Machine-learning estimates, not calculations

When a Si_Hf-Ge_Zr pair in monoclinic ordered Hf0.5Zr0.5O2 (space group Pc) (ordered mixed crystal) is calculated with ML-HSE06 hybrid DFT, the E_bind for (Ge_Zr-Si_Hf)[+1] from Ge_Zr[0] + Si_Hf[+1] (isolated defects minus complex) is 0.53 eV.